Estimates, from a fitted model

Columns: ML-estimated lattice constant a [Å]; ML-estimated Debye characteristic temperature [kelvin]; ML-estimated formation energy [eV/atom]; ML-estimated volume per atom [Å³]; ML-estimated thermal conductivity [W/(m K)]
cubic PtFeAs6 (Im-3, no. 204) 8.53 330 -0.30 18.65 5.2
CdSe0.4Te0.6 (P63mc) 4.508 170 -0.59 31.2 2.37
hexagonal V2P0.65S0.35C (P6_3/mmc, no. 194) 3.142 670 -0.75 11.25 21.3
cubic CoGeLi (F-43m, no. 216) 4.029 350 -0.31 13.82 18.4
hexagonal RbP4IO6 (P6/mmm, no. 191) 5.792 250 -1.8 18.64 3.03
rhombohedral NbCa3NaO6 (R-3c, no. 167) 8.85 500 -3.1 13.12 1.97
rhombohedral SrSi7Pt12 (R-3, no. 148) 9.21 270 -0.73 15.72 10.5
tetragonal CuBPO (P4/nmm, no. 129) 4.042 410 -1.0 12.52 10.4